# Neural-network predictions for possibly hypothetical materials (not calculations)

ML-DFT (r2SCAN) gives Mn3Sb10Pd3Pt12 [R-3m] an Im ε_inter at ħω = 5 eV of 7.9.
ML-DFT (r2SCAN) predicts that Sr2PtIrN2 [Pmmm] has a perceptual lightness L* of 70.